AuSc3O6 (Pbca); ML-PBEsol+U; static dielectric constant ε0: 20
a-Zn0.84Ta0.16O0.26N0.66; ML-r2SCAN+rVV10 (remark: a learned potential made the glass); formation energy E_f: -0.8 eV/atom
In0.5625Al0.25Ga0.1875As–InAlAs (50% In) heterointerface (substrate: InAs(001)); ML-HSE06 + SOC (remark: this method failed a lab check); conduction-band offset (In0.5Al0.5As minus In0.5625Al0.25Ga0.1875As): 0.3 eV
a-Ge27Si24Se49 (at.%); ML-r²SCAN (remark: a learned potential made the glass); zero-frequency dielectric constant: 12
monoclinic B2YTa3O12 (C2/c); ML-HSEsol; static dielectric constant ε0: 19
columbite-type Ti2ZrO6, temperature: 300; ML-r²SCAN; directionally averaged lattice thermal conductivity κl at 300 K for a monoisotopic composition (Peierls–Boltzmann equation, r2SCAN): 3 W/(m·K)
MnAl (001)/tetragonal GeO2 (110) interface; ML-r2SCAN+rVV10 with HSE06 band edges (remark: this method failed a lab check); n-type Schottky barrier height: 0.3 eV
a-La2O3–TiO2 (83.5 mol% La2O3, 16.5 mol% TiO2); ML-r2SCAN with HSE06's shift (remark: a learned potential made the glass; this method failed a lab check); predicted Tauc gap energy ET: 4.7 eV
monoclinic AlRu2Sb(100) surface (P2_1); ML-r2SCAN+rVV10; E_surf: 1.8 J/m²
monoclinic Ga2Ba3Sb4 (C2/m); ML-r2SCAN+rVV10 (remark: without LO-TO splitting); highest phonon wavenumber at q = 0 (without LO–TO splitting): 199 cm-1
orthorhombic CdYKTe3 (Cmcm); ML-r2SCAN+rVV10 (remark: without LO-TO splitting); highest phonon wavenumber at q = 0 (without LO–TO splitting): 180 cm-1
amorphous Si66H15N12C7 at 2.647 g/cm³; ML-r2SCAN+rVV10 (remark: a learned potential made the glass); E: 147 GPa